Machine-learning estimates, not calculations

orthorhombic Cu3Sn(001) on top of cubic TbHg(110) | ML-r²SCAN+rVV10 | work of separation per unit area: 2.03 J/m²
cubic ScF3(110) on top of orthorhombic LaInO3(001) | ML-r²SCAN+rVV10 | work of separation per unit area: 1.75 J/m²
orthorhombic BeSiN2(010) on top of orthorhombic GeS(100) | ML-r²SCAN+rVV10 | work of separation per unit area: 0.69 J/m²
Pnma CaSnO3(010) on R-3m LiCoO2(10-14) | ML-r²SCAN+rVV10 | work of separation per unit area: 2.2 J/m²
Hf(0001) deposited on MoSi-ended Mo3Si(001) (A15 structure) | ML-r²SCAN+rVV10 (remark: this method has passed no lab check, and failed one on pairs that react) | interface separation energy: 4.2 J/m²
La(111) on BaWO4(001) (scheelite structure) | ML-r²SCAN+rVV10 (remark: this method failed a lab check: a work of adhesion's change between two substrates) | interface separation energy: 0.93 J/m²
P6/mmm HfB2(0001) on Im-3m Li(111) | ML-r²SCAN+rVV10 | work of separation per unit area: 3.62 J/m²
P-AuBr(001) on top of monoclinic Bi2O3(010) | ML-r²SCAN+rVV10 | work of separation per unit area: 0.17 J/m²
P63/mmc LaSeF(0001) on R-3 ZnGeO3(0001) | ML-r²SCAN+rVV10 | work of separation per unit area: 1.08 J/m²
fcc Pd(100) on top of bcc Nb(110) | ML-r²SCAN+rVV10 | work of separation per unit area: 5.32 J/m²
R-3m CuAlO2(01-12) on P-4m2 AlGaAs2(100) [zincblende (110)] | ML-r²SCAN+rVV10 | work of separation per unit area: 0.7 J/m²
tetragonal Nb3B2(111) on top of hexagonal PtSb(10-10) | ML-r²SCAN+rVV10 | work of separation per unit area: 2.69 J/m²
tetragonal YB4(001) on top of tetragonal TaMoN(001) | ML-r²SCAN+rVV10 | work of separation per unit area: 2.15 J/m²
Pnma SrCaGe(100) on Pnma PbBr2(100) | ML-r²SCAN+rVV10 | work of separation per unit area: 1.08 J/m²
cubic CsPbF3(100) on top of fergusonite GdNbO4(110) | ML-r²SCAN+rVV10 | work of separation per unit area: 1 J/m²
trigonal TiTe2(0001) on top of tetragonal CuMnAs(001) | ML-r²SCAN+rVV10 | work of separation per unit area: 1.31 J/m²
fcc Ni(100) on top of β-W(110) | ML-r²SCAN+rVV10 | work of separation per unit area: 5.21 J/m²
cubic RuAl(110) on top of cubic SnTe(110) | ML-r²SCAN+rVV10 (remark: this method failed a lab check: work of separation) | work of separation per unit area: 1.98 J/m²
orthorhombic antiperovskite Ba3GeO(010) on top of tetragonal BiOF(001) | ML-r²SCAN+rVV10 | work of separation per unit area: 0.71 J/m²
P21/c Ca3WO6(010) on I-42d CuGaSe2(110) | ML-r²SCAN+rVV10 | work of separation per unit area: 1.07 J/m²
Fm-3m LiH(100) on P-4m2 Ga2AsP(001) [zincblende (100)] | ML-r²SCAN+rVV10 | work of separation per unit area: 0.66 J/m²
Fm-3m Mg2Ge(110) on F-43m ZnTe(110) | ML-r²SCAN+rVV10 | work of separation per unit area: 1.35 J/m²
orthorhombic Bi2GeO5(100) on top of TiO2(112) (I4_1/amd) | ML-r²SCAN+rVV10 | work of separation per unit area: 1.31 J/m²
Cu3Au(111) deposited on ZrSiO4(101) (zircon structure) | ML-r²SCAN+rVV10 (remark: this method failed a lab check: a work of adhesion's change between two substrates) | interface separation energy: 1.05 J/m²
tetragonal W5Si3(101) on top of trigonal SiO2(10-10) | ML-r²SCAN+rVV10 (remark: this method failed a lab check: work of separation) | work of separation per unit area: 2.92 J/m²
orthorhombic MgGeN2(010) on top of perovskite CaSnO3(100) | ML-r²SCAN+rVV10 | work of separation per unit area: 1.69 J/m²
zircon-type TbVO4(110) on top of orthorhombic ZnSiN2(100) | ML-r²SCAN+rVV10 | work of separation per unit area: 1.34 J/m²
Pm-3m RuAl(100) on P-3m1 Ge2As2Te5(0001) | ML-r²SCAN+rVV10 (remark: this method failed a lab check: work of separation) | work of separation per unit area: 3.07 J/m²
tetragonal FePt(101) on top of cubic Co2MnSi(111) | ML-r²SCAN+rVV10 | work of separation per unit area: 3.91 J/m²
rhombohedral MgPdF6(01-12) on top of tetragonal TeO2(100) | ML-r²SCAN+rVV10 | work of separation per unit area: 0.36 J/m²
P63/mmc PtSn(10-10) on Fm-3m K2SiF6(110) | ML-r²SCAN+rVV10 (remark: this method failed a lab check: work of separation) | work of separation per unit area: 0.31 J/m²
Cmcm YSi(010) on P63/mmc Mg(10-10) | ML-r²SCAN+rVV10 | work of separation per unit area: 1.38 J/m²